* V(110) on a LiF(110) substrate: ML-r2SCAN+rVV10 with HSE06 band edges n-type barrier height 4.83 eV
* CuPd(110) on a LaAlO3(10−14) substrate: ML-r2SCAN+rVV10 with HSE06 band edges n-type barrier height 1.97 eV
* W(110) on LaInO3(010) (orthorhombic perovskite structure): ML-r2SCAN+rVV10 with HSE06 band edges n-type barrier height 1.08 eV
* Rh(111) on a BaO(110) substrate: ML-r2SCAN+rVV10 with HSE06 band edges n-type barrier height 1.15 eV
* Ta(110) on a B2O3(01−11) substrate: ML-r2SCAN+rVV10 with HSE06 band edges n-type barrier height 3.28 eV
* TiN(001) on a CaMoO4(001) substrate: ML-r2SCAN+rVV10 with HSE06 band edges n-type barrier height 0.34 eV
* Ti(0001) on WO3(010) (monoclinic tungsten trioxide structure): ML-r2SCAN+rVV10 with HSE06 band edges n-type barrier height -0.03 eV
* Co(0001) on a MgTiO3(10−14) substrate: ML-r2SCAN+rVV10 with HSE06 band edges n-type barrier height 1.20 eV
* Pt3Sn(111) on an YPO4(100) substrate: ML-r2SCAN+rVV10 with HSE06 band edges n-type barrier height 4.22 eV
* Bi(0001) on a BaO-ended BaZrO3(001) substrate: ML-r2SCAN+rVV10 with HSE06 band edges n-type barrier height 2.84 eV
* Al(111) on Li3PO4(110) (lithiophosphate structure): ML-r2SCAN+rVV10 with HSE06 band edges n-type barrier height 3.84 eV
* Ce(001) on a Si2N2O(110) substrate: ML-r2SCAN+rVV10 with HSE06 band edges n-type barrier height 3.27 eV
* Cu(111) on a KMgF3(110) substrate: ML-r2SCAN+rVV10 with HSE06 band edges n-type barrier height 3.55 eV
* Rh(001) on a ZnGa2O4(001) substrate: ML-r2SCAN+rVV10 with HSE06 band edges n-type barrier height 1.39 eV
* Ga(010) on a Sr-ended SrHfO3(101) substrate: ML-r2SCAN+rVV10 with HSE06 band edges n-type barrier height 2.05 eV
* Rh(001) on a Mg-ended KMgF3(001) substrate: ML-r2SCAN+rVV10 with HSE06 band edges n-type barrier height 4.88 eV